At the ML-r2SCAN+rVV10 and r2SCAN level, In3AsTeSe2 (Cm) shows a maximum TSM electromechanical coupling k² of 2.0 %.
At the ML-DFT (r2SCAN) level, Ba2Ta2Ge5 (Pmmm) shows a characteristic Debye temperature Θ of 267 K.
According to ML-r2SCAN+rVV10 with HSE06 band edges, MgI2(0001) on Ca3BN3(110) has a conduction band lineup (MgI2 measured from Ca3BN3) of -0.82 eV.
At the ML-r2SCAN+rVV10 level, Zr5O2N4I4 (P-3m1) shows a first-order pressure coefficient of the electronic gap of -6 meV/GPa.